ML-HSE06+SOC gives the InAs0.625P0.375/In0.625Al0.25Ga0.125As0.8125P0.1875 heterojunction on InP(001) (remark: this method failed a lab check) an electron barrier from the first layer into the second of 0.28 eV. ML-HSE06+SOC gives InAs/In0.25Al0.6875Ga0.0625N on Al0.1875Ga0.8125N(0001) (remark: this method failed a lab check) an electron barrier from the first layer into the second of 0.94 eV. ML-HSE06+SOC gives the In0.5Al0.5P/Zn0.1875Mg0.8125Se heterojunction on In0.375Ga0.625As(001) (remark: this method failed a lab check) an electron barrier from the first layer into the second of 0.21 eV. ML-HSE06+SOC gives CdS0.3125Se0.6875/In0.9375Al0.0625As on ZnS0.0625Te0.9375(001) (remark: this method failed a lab check) an electron barrier from the first layer into the second of -0.17 eV. ML-HSE06+SOC gives MgS0.8125Se0.1875/In0.6875Al0.3125As0.25P0.75 on InP(001) (remark: this method failed a lab check) an electron barrier from the first layer into the second of -0.55 eV. ML-HSE06+SOC predicts that the In0.875Ga0.125As/Al0.625Ga0.375As0.4375Sb0.5625 heterojunction on InP(001) (remark: this method failed a lab check) has an electron barrier from the first layer into the second of 1.21 eV. ML-HSE06+SOC gives the In0.1875Ga0.8125As0.1875Sb0.8125/In0.75Ga0.25As0.8125P0.1875 heterojunction on GaSb(001) (remark: this method failed a lab check) an electron barrier from the first layer into the second of -0.50 eV. ML-HSE06+SOC predicts that Al0.125Ga0.875As/GaAs0.875P0.125 on GaAs(001) (remark: this method failed a lab check) has an electron barrier from the first layer into the second of -0.01 eV. ML-HSE06+SOC gives the GaAs0.9375P0.0625/Al0.8125Ga0.1875As0.5P0.5 heterojunction on GaAs(001) (remark: this method failed a lab check) an electron barrier from the first layer into the second of -0.08 eV. ML-HSE06+SOC gives the GaAs0.5625Sb0.4375/GaAs0.9375P0.0625 heterojunction on GaAs(001) (remark: this method failed a lab check) an electron barrier from the first layer into the second of -0.13 eV. ML-HSE06+SOC gives the In0.5625Al0.4375As/In0.0625Al0.875Ga0.0625As heterojunction on InP(001) (remark: this method failed a lab check) an electron barrier from the first layer into the second of 0.25 eV. ML-HSE06+SOC predicts that the GaAs/In0.25Al0.75As0.1875Sb0.8125 heterojunction on AlSb(001) (remark: this method failed a lab check) has an electron barrier from the first layer into the second of 1.28 eV. ML-HSE06+SOC predicts that the Al0.75Ga0.25N/In0.0625Al0.9375N heterojunction on In0.0625Al0.6875Ga0.25N(0001) (remark: this method failed a lab check) has an electron barrier from the first layer into the second of 0.03 eV. ML-HSE06+SOC predicts that the Si0.71875Ge0.28125/Si heterojunction on Ge(001) (remark: this method failed a lab check) has an electron barrier from the first layer into the second of -0.22 eV. ML-HSE06+SOC gives the In0.25Ga0.75Sb/In0.1875Ga0.8125P heterojunction on In0.875Al0.125As(001) (remark: this method failed a lab check) an electron barrier from the first layer into the second of -0.34 eV. ML-HSE06+SOC predicts that the In0.9375Ga0.0625As0.875P0.125/InAs0.75Sb0.25 heterojunction on InP(001) (remark: this method failed a lab check) has an electron barrier from the first layer into the second of 0.02 eV. ML-HSE06+SOC predicts that the In0.25Ga0.75As0.125Sb0.875/In0.875Ga0.125As0.5625Sb0.4375 heterojunction on GaSb(001) (remark: this method failed a lab check) has an electron barrier from the first layer into the second of -0.43 eV. ML-HSE06+SOC predicts that the Mg0.375Zn0.625O/Cd0.25Zn0.75O heterojunction on Cd0.25Zn0.75O(10−10) (remark: this method failed a lab check) has an electron barrier from the first layer into the second of -0.92 eV. ML-HSE06+SOC gives the In0.5625Ga0.4375Sb/GaP0.1875Sb0.8125 heterojunction on In0.375Al0.625Sb(110) (remark: this method failed a lab check) an electron barrier from the first layer into the second of -0.32 eV. ML-HSE06+SOC predicts that Al0.4375Ga0.5625As/Al0.625Ga0.375P0.75Sb0.25 on Si0.75Ge0.25(001) (remark: this method failed a lab check) has an electron barrier from the first layer into the second of -0.25 eV. ML-HSE06+SOC gives the In0.5Al0.125Ga0.375As/In0.25Al0.75As0.5Sb0.5 heterojunction on Sn(110) (remark: this method failed a lab check) an electron barrier from the first layer into the second of 1.05 eV. ML-HSE06+SOC gives the AlSb/In0.625Al0.375P heterojunction on Si0.5Ge0.5(001) (remark: this method failed a lab check) an electron barrier from the first layer into the second of 0.28 eV. ML-HSE06+SOC predicts that the In0.0625Ga0.9375As/In0.3125Al0.6875As0.3125Sb0.6875 heterojunction on In0.375Al0.625Sb(001) (remark: this method failed a lab check) has an electron barrier from the first layer into the second of 1.18 eV. ML-HSE06+SOC predicts that the AlAs0.5P0.5/AlP0.75Sb0.25 heterojunction on GaP(001) (remark: this method failed a lab check) has an electron barrier from the first layer into the second of -0.09 eV. ML-HSE06+SOC gives the Al0.625Ga0.375As/In0.625Al0.125Ga0.25As0.6875Sb0.3125 heterojunction on GaAs(001) (remark: this method failed a lab check) an electron barrier from the first layer into the second of -0.54 eV. ML-HSE06+SOC predicts that the Si0.90625Ge0.0625Sn0.03125/Si0.78125Ge0.21875 heterojunction on Si(001) (remark: this method failed a lab check) has an electron barrier from the first layer into the second of 0.06 eV. ML-HSE06+SOC predicts that In0.1875Al0.375Ga0.4375As/In0.5625Ga0.4375As0.625P0.375 on GaAs(001) (remark: this method failed a lab check) has an electron barrier from the first layer into the second of -0.41 eV. ML-HSE06+SOC gives InP/In0.1875Ga0.8125As0.375Sb0.625 on InP(001) (remark: this method failed a lab check) an electron barrier from the first layer into the second of 0.14 eV. ML-HSE06+SOC gives the In0.375Al0.3125Ga0.3125P/Ga0.4375Al0.5625Sb heterojunction on Al0.125Ga0.875Sb(001) (remark: this method failed a lab check) an electron barrier from the first layer into the second of 0.79 eV. ML-HSE06+SOC gives Al0.125Ga0.875P/Al0.6875Ga0.3125As0.75Sb0.25 on Al0.9375Ga0.0625P(110) (remark: this method failed a lab check) an electron barrier from the first layer into the second of -0.56 eV. ML-HSE06+SOC predicts that the Si0.40625Ge0.59375/AlAs heterojunction on In0.375Ga0.625As(001) (remark: this method failed a lab check) has an electron barrier from the first layer into the second of 0.33 eV. ML-HSE06+SOC gives the Zn0.3125Cd0.6875Se/In0.5625Al0.0625Ga0.375As0.5Sb0.5 heterojunction on GaSb(001) (remark: this method failed a lab check) an electron barrier from the first layer into the second of 0.03 eV.